Values estimated by a neural network for possibly hypothetical materials (not simulated directly):

Within ML-r²SCAN, Cu$_2$InS$_3$ (Cmc2$_1$, No. 36) is found to have a C$_{11}$ of 111 GPa.
MgAlAgS$_3$ (P6$_3$mc, No. 186) was studied in ML-r2SCAN+rVV10 and r2SCAN, where its C$_{11}$ equals 105 GPa.
Within ML-r²SCAN, Sc$_3$Rh$_4$Au$_2$ (P$\bar{3}$m1, No. 164) is found to have a C$_{11}$ of 247 GPa.
Sr$_3$CdSe$_4$ (C2, No. 5) was studied in ML-r2SCAN+rVV10 and r2SCAN, where its C$_{11}$ equals 80 GPa.
Within ML-r²SCAN, Sc$_6$CNb$_5$ (C2/m, No. 12) is found to have a C$_{11}$ of 147 GPa.
Within ML-r2SCAN+rVV10 and r2SCAN, Na$_3$AlIn$_2$Ge$_3$S$_{12}$ (I4$_1$/amd, No. 141) is found to have a C$_{11}$ of 57 GPa.
Within ML-r²SCAN, TbCu2Si2 (terbium copper silicide) (I4/mmm) is found to have a C$_{11}$ of 227 GPa.
Zr$_2$Pd$_3$Cu (P4mm, No. 99) was studied in ML-r²SCAN, where its C$_{11}$ equals 203 GPa.
Li$_2$TaNbS$_6$ (R3, No. 146) was studied in ML-r²SCAN, where its C$_{11}$ equals 101 GPa.
P7H6CdN4S2 (P21/c) was studied in ML-r2SCAN+rVV10, where its C$_{11}$ equals 43 GPa.
Within ML-r²SCAN, YMg2Sn (P4/mmm) is found to have a C$_{11}$ of 107 GPa.
VSc (Cmmm, No. 65) was studied in ML-r²SCAN, where its C$_{11}$ equals 125 GPa.
Within ML-r²SCAN, Ba$_2$La$_3$Al$_5$Sn (P$\bar{6}$m2, No. 187) is found to have a C$_{11}$ of 87 GPa.
ordered Ga$_{0.5}$Al$_{0.5}$Sb (I$\bar{4}$2d, No. 122) was studied in ML-r²SCAN, where its C$_{11}$ equals 91 GPa.
Within ML-r²SCAN, BaBiO(BO$_3$) (P2$_1$/c, No. 14) is found to have a C$_{11}$ of 97 GPa.
Zr6Sn2O (P4/mnc) was studied in ML-r²SCAN, where its C$_{11}$ equals 144 GPa.
Y3PaFe4Ge (P4/mmm) was studied in ML-r²SCAN, where its C$_{11}$ equals 129 GPa.
Nb$_7$MoAs$_8$O$_{24}$ (P2/m, No. 10) was studied in ML-r2SCAN+rVV10, where its C$_{11}$ equals 133 GPa.
Cr$_2$BiV$_3$(PO$_4$)$_6$ (P1, No. 1) was studied in ML-r2SCAN+U, where its C$_{11}$ equals 193 GPa.
In$_3$La$_3$Mn$_8$ (C2/m, No. 12) was studied in ML-r²SCAN, where its C$_{11}$ equals 106 GPa.
Within ML-r²SCAN, In2Ga6Al (Cmmm) is found to have a C$_{11}$ of 76 GPa.
BaSrGa3 (Cmcm) was studied in ML-r²SCAN, where its C$_{11}$ equals 70 GPa.
Zn$_3$Sn (P4/mbm, No. 127) was studied in ML-r²SCAN, where its C$_{11}$ equals 91 GPa.
Be4In3Ge4 (C2/m) was studied in ML-r²SCAN, where its C$_{11}$ equals 109 GPa.